Properties predicted by machine learning for known or invented materials.

[ML-r2SCAN] CrPt3 (2 2 1) surface (Pm-3m): hydrogen adsorption energy calculated with the r²SCAN functional = -0.62 eV
[ML-r²SCAN on a learned potential's paths] Cd6In2O (Fm-3m), Cd(i) migration, path: the easiest: activation energy for migration = 0.10 eV
[ML-r²SCAN+U] Sc6Zn3Fe3S2O19 (P-6m2): estimated bandgap = 1.66 eV
[ML-r²SCAN+rVV10 with HSE06 band edges] monolayer Sb2Te3 on Pb(100) (remark: this method failed a lab check): electron Schottky barrier = -0.22 eV
[ML-r2SCAN] Mg12Sn3GeF8 (R-3m): bulk modulus = 58 GPa
[ML-r2SCAN] ZrRhSi3 (Cmmm), (151) surface: nitrogen adsorption energy calculated with the r²SCAN functional = -1.28 eV
[ML-r²SCAN+rVV10] amorphous Si0.95Zr0.05O1.66N0.226 (remark: a learned potential made the glass): mass density (ρ) = 2.46 g/cm3
[ML-r2SCAN] Ca2GeO4 (Fd-3m): electronic dielectric constant = 3.43
[ML-r2SCAN] Ca2(NO3)(OH)3 (P-62m): static dielectric constant = 7.8
[ML-HSE06 + spin-orbit coupling] GeSn (Sn content 6.25%)/AlGaAs (Al content 93.75%) interface (substrate: GaAs(001)) (remark: this method failed a lab check): band offset VBM(first layer) − VBM(second layer) = 1.33 eV
[ML-r²SCAN+rVV10] amorphous Te67Mg33 oxide (remark: a learned potential made the glass): mass density (ρ) = 5.03 g/cm3
[ML-r²SCAN+rVV10] ordered Cd0.8Zn0.2Se (5 1 0) surface (Cmc21): VBM depth below vacuum = 5.99 eV
[ML-r2SCAN] BaPb2Ir3O11 (Pn-3): ΔHf = -1.22 eV atom⁻¹
[ML-r²SCAN+rVV10] WXeIClF14 (P63/m): effective mass of electrons = 8.5 m_e
[ML-r2SCAN] Ca4NiO5 (3 1 -2) surface (C2/m): VBM depth below vacuum = 3.83 eV
[ML-r²SCAN+rVV10 with HSE06 band edges] monolayer BiOBr on CoSi2(111) (remark: this method failed a lab check): electron Schottky barrier = 0.07 eV